Output of a DFT surrogate for known or invented materials (not first-principles results).

ML-DFT-r2SCAN run on Ni7Ca3Ge2 (space group R-3m) finished: plasmonic quality factor −ε1/ε2 at 633 nm = 0.55